Rough figures, taken from calculations and perturbed at random

1. InGaZnO4 (P2/m), Si_Ga-O_i complex, an ordered alloy: approximate HSE06 complex binding energy, Si_Ga(+1) + O_i(+1) → Si_Ga–O_i(+2) -0.25 eV
2. α-quartz SiO2, C at a site normally held by O adjacent to one Cu atom in an interstitial position: approximate HSE06 ε(+2/+1) referenced to the valence band edge 1.35 eV
3. monoclinic ZrO2 (P21/c), nearest-neighbor pair of interstitial fluorine and a C_O substitution: approximate HSE06 (remark: C_O–F_i(+4) can rearrange into a lower defect; C_O–F_i can rearrange into a lower defect; F_i can rearrange into a lower defect) binding energy (positive if they attract) (C_O(+5) + F_i(-1) → C_O–F_i(+4)) 2.05 eV
4. rock-salt MgO, C_O–V_O pair in charge state -2: approximate r2SCAN migration barrier (in all three dimensions) 4.86 eV